Estimates, from a fitted model

Columns: ML-estimated longitudinal sound velocity [km/s]; ML-estimated Debye temperature [K]; ML-estimated point of fusion [kelvin]; ML-estimated linear thermal expansion coefficient [10⁻⁶/K]
K5SmCl8 = 3.50, 202, 950, 34.5
ZrWRu = 5.2, 323, 2406, 5.9
K2SrO2 = 4.85, 336, 1447, 21.5
B6H13Ba3O4 = 4.17, 323, 889, 20.3
TaV6RhPb2O21 = 4.73, 319, 1312, 5.4
Ga32Ir6S21 = 4.65, 302, 1325, 12.1
ZnSiSb2 = 4.46, 280, 944, 6.6
PrZn4Al8 = 5.9, 432, 1190, 16.1
Ti3GaCN = 8.1, 655, 2283, 8.4
HfBr = 3.05, 189, 1517, 16.8
CaFe2As1.86P0.14 = 4.37, 260, 1437, 16.6
Zr3GeC2 [P63/mmc, hexagonal] = 6.9, 560, 2670, 7.5
VFe3 = 6.1, 470, 1595, 11.7
NbMoFe = 5.9, 401, 1873, 8.1
MnMo2 = 5.7, 399, 2005, 8.9
ZrMoCu [P63/mmc] = 5.3, 343, 1646, 8.4
Ni0.03Ir0.97 = 5.2, 400, 2539, 6.6
Nb3GeC = 6.5, 438, 2388, 7.7
Mg4Al2ZnHg3S11 = 4.48, 254, 1317, 5.7
Sr1.6Sn2.4P2.65 = 4.36, 276, 1280, 12.4
CrO = 6.7, 513, 2310, 8.6
TmSbPt = 4.17, 259, 2011, 9.8
ZrTiNi2Sb2 = 5.2, 334, 1631, 11.3